Estimated by a model fitted to DFT

crystal	theory	remark	work of separation [J/m²]
film of I4/mmm NbGa3(001) on Pm-3n Nb3Au(100)	ML-predicted r²SCAN+rVV10	-	3.83
film of AgMg(110) on lithium tantalate (11−20) (lithium niobate type)	ML-predicted r²SCAN+rVV10	this method failed a lab check: a work of adhesion's change between two substrates	1.33